{"formula": "SrPtF", "sg": "R-3m", "xc": "ML-DFT-r2SCAN", "E_form (SOC) [eV per atom]": -2.38}
{"formula": "V5Ni", "sg": "Cmmm", "xc": "ML-DFT-r2SCAN", "E_form (SOC) [eV per atom]": -0.06}